Approximate values from a learned model for real and hypothetical materials

ML-r²SCAN with HSE06 band edges run on Ru2P on ZnO(10-10) (remark: this method failed a lab check) finished: Schottky barrier height for electrons = 0.1 eV
ML-r²SCAN with HSE06 band edges run on interface between LaZn5 and β-Ga2O3 (-201) (remark: this method failed a lab check) finished: Schottky barrier height for electrons = -0.2 eV
ML-r²SCAN with HSE06 band edges run on interface between ZrIr3 and β-Ga2O3 (100) (remark: this method failed a lab check) finished: Schottky barrier height for electrons = 0.4 eV
ML-r²SCAN with HSE06 band edges run on interface between PtAl2 and H-terminated diamond (111) (remark: this method failed a lab check) finished: Schottky barrier height for electrons = 4.7 eV